melt-quenched amorphous Si–As–Sb–Se (34 at.% Si, 5 at.% As, 10 at.% Sb and 51 at.% Se); ML-r2SCAN+rVV10 (remark: a learned potential made the glass); mass per unit volume 3.7 g cm⁻³
Tl2BaSnTe4 (I-42m, tetragonal); ML-r2SCAN and r2SCAN+rVV10; static dielectric constant ε0 24
amorphous Si58Sc26V16 oxide; ML-r²SCAN (remark: a learned potential made the glass); formation energy -3.0 eV/atom
Zr4Cu2O (111) surface (Fd-3m, cubic); ML-r²SCAN; surface energy 1.9 J m-2
molybdenum difluoride dioxide (R3c, rhombohedral); ML-r²SCAN; estimated bandgap energy 3.8 eV
BaGeO3 (Pm-3m), Ba migration by the interstitial mechanism, charge: 2, path: the easiest; ML-HSE06 on a learned potential's paths; migration energy 0.6 eV
HoPdGe (010) surface (Pnma, orthorhombic); ML-r²SCAN; surface energy 1.6 J m-2
C16H11MnN4O3 (P-1, triclinic); ML-r2SCAN+rVV10; hole effective mass 21 m_0
In2HCo2 in bilayer form; ML-r2SCAN+rVV10 (remark: this method failed a lab check); separation energy per unit area 0.42 J m-2
Ag2AuSb (P4/mmm, tetragonal); ML-r²SCAN; resistivity ρ at 300 K 14 uOhm cm
BiAl2O5 (Pmc21, orthorhombic), V_O migration, path: the easiest; ML-r2SCAN on a learned potential's paths; migration energy 0.9 eV
melt-quenched amorphous GeTaHfOx (Ge:Ta:Hf = 43:34:23); ML-r2SCAN with HSE06's shift (remark: a learned potential made the glass; this method failed a lab check); estimated band gap energy by the Tauc method 5.0 eV
WSe4 (P1, triclinic); ML-DD-r2SCANH with spin-orbit coupling; estimated bandgap energy 1.5 eV
β-Ga2O3/β-Sc0.75Lu1.25O3 on β-Al0.5Ga1.5O3(001); an ML model of a dielectric-dependent hybrid + SOC (remark: this method failed a lab check); valence band discontinuity ΔEv (positive if higher in β-Ga2O3) -0.7 eV
HfZrSi2O8 (I-4m2, tetragonal), phosphorus incorporated on the silicon sublattice; an ML model of the study of a defect (r2SCAN, against HSE06's band edges) (remark: further charges may be stable); ΔHf of the defect at EF = E_VBM + Eg/2 in its most favorable growth limit -0.5 eV
Sr2LaTlTe4 (P2/m, monoclinic); ML-r2SCAN+rVV10; hole effective mass 0.4 m_0
SiTeS (F-43m), temperature: 300; ML-r2SCAN+rVV10; average LTC at room temperature excluding isotope scattering, from r2SCAN Boltzmann transport calculations 3 W/(m K)
Ti11H16BrClNOPt (P-1); ML-r2SCAN+rVV10; estimated bandgap energy 0.0 eV
melt-quenched amorphous AlLuTaOx (Al:Lu:Ta = 58:36:6); ML-r2SCAN+rVV10 (remark: a learned potential made the glass); Young's modulus 130 GPa
SrAl5 (11-22) surface (P6/mmm, hexagonal); ML-r²SCAN; surface energy 0.9 J m-2
Zn2Si2AsP3 (F-43m), P vacancy; ML-DD-RSH-CAM (remark: further charges may be stable); ε(1+/0) − Ev 0.8 eV
Sc6As2Te3S (C2/m), (201) surface; ML-r²SCAN; surface energy 0.7 J m-2
1L-ZrS3 on a Ni(111) electrode; ML-r2SCAN+rVV10; unrelaxed W_sep 2.5 J m-2
GeSiO4 (101) surface (I41/a, tetragonal); ML-r2SCAN+rVV10; surface energy 1.2 J m-2
SrBiO2Cl (P-1); ML-r²SCAN; estimated bandgap energy 4.0 eV
Sr3Mn2Cd2As4 (P21/m), at 300 K; ML-r²SCAN; κ_lat without phonon-isotope scattering 1.8 W/(m K)
La2ScSb3O9 (P21/c, monoclinic); ML-r²SCAN; estimated bandgap energy 2.9 eV
K2NaTcO4 (I-4, tetragonal); ML-r²SCAN; average LTC at room temperature excluding isotope scattering, from r2SCAN Boltzmann transport calculations 1.2 W/(m K)
GeTi2O6 (11-1) surface (C2/m, monoclinic); ML-r2SCAN+rVV10; surface energy 1.0 J m-2
CaYAu3 (Cmcm, orthorhombic); ML-r²SCAN; incompressibility 76 GPa
Hf4Zr6Sc2SbRh9 (P4/mmm, tetragonal); ML-r²SCAN; formation energy from the elements -0.8 eV/atom
Ac2ReO5 (I4/m), Ac and Re on each other's sites, charge: 0; ML-r²SCAN; formation energy of a close antisite pair 6.4 eV